{"formula": "Ca3ZnAs2O9", "sg": "P-3m1, trigonal", "xc": "ML-r2SCANh", "enthalpy of formation [eV/atom]": -2.2}